monoclinic Ba5(SbO4)2(SO4)S in Pm / ML-r²SCAN / hole eff. mass 3.7 m_0
Ba2SnO3 in P63/mcm / ML-r²SCAN / hole eff. mass 0.91 m_0
triclinic Li3MnPb8CSe3O24 in P-1 / ML-r²SCAN+U / hole eff. mass 10.4 m_0
monoclinic SbS2 in Cm / ML-r²SCAN+rVV10 / hole eff. mass 0.61 m_0
triclinic Fr2NaYI6 (francium sodium yttrium iodide) in P1 / ML-r²SCAN+rVV10 / hole eff. mass 2.22 m_0
rhombohedral NaMnAlO3 (sodium manganese aluminum oxide) in R3m / ML-r²SCAN / hole eff. mass 4.9 m_0
CeSrSbN in P-1 / ML-r²SCAN / hole eff. mass 0.79 m_0
monoclinic Na2Cr2TiS6 (sodium chromium titanium sulfide) in C2/m / ML-r²SCAN / hole eff. mass 1.22 m_0
orthorhombic Tl2GeTeS2 in Imm2 / ML-r²SCAN / hole eff. mass 0.59 m_0
triclinic K3CaMg5Al3P8 in P1 / ML-r²SCAN / hole eff. mass 1.29 m_0
tetragonal Li2CaSiS4 in I-42m / ML-r²SCAN / hole eff. mass 0.88 m_0
tetragonal LaCeO2Cl2 in P4mm / ML-r²SCAN+U / hole eff. mass 28.6 m_0